{"compound": "P21/m Ir4Si5(10-1) on Pmc21 AlGaN2(010) [wurtzite (10-10)]", "method": "ML-r2SCAN+rVV10 with HSE06 band edges", "remark": "this method failed a lab check", "Φ_Bp [eV]": 2.61}
{"compound": "Mn₁₁CrFe₁₀Ir₃Pt", "space_group": "P1", "method": "ML-DFT-r2SCAN", "interband part of Im ε(ω) at a photon energy of 1.25 eV": 35.1}
{"compound": "Hf₂Pd₃Cu", "space_group": "P3̄m1", "method": "ML-DFT-r2SCAN", "lowest plasmon energy [eV]": 11.9}
{"compound": "LaBiTeS₂", "space_group": "Imm2", "method": "ML-r2SCAN+rVV10 and r2SCAN", "maximum d_33 over all directions [pC/N]": 33.5}
{"compound": "SrZr(AsO₄)₂", "space_group": "I4̄m2", "method": "ML-DFT-r2SCAN", "absolute hydrostatic piezoelectric constant d_h [pC/N]": 0.19}
{"compound": "FeRu₆Al₃", "space_group": "P2₁/m", "method": "ML-DFT-r2SCAN", "unsigned degree of spin polarisation at E_F [%]": 0.0}
{"compound": "KSr₃SbO₆", "space_group": "R3̄c", "method": "ML-DFT-r2SCAN", "elastic tensor component C13 [GPa]": 47}
{"compound": "Sr₂RhPd₃As₄", "space_group": "P4̄m2", "method": "ML-DFT-r2SCAN", "elastic tensor component C66 [GPa]": 16.8}